ML estimates for real and hypothetical materials:

* Cu2InAlS4 [I-42m]: ML-r²SCAN longitudinal elastic wave velocity (vl) 5.4 km/s
* Sr3PtGa3Ge2 (strontium platinum gallium germanide) [Pmmm, No. 47]: ML-r²SCAN interband imaginary permittivity ε″ at 0.75 eV 17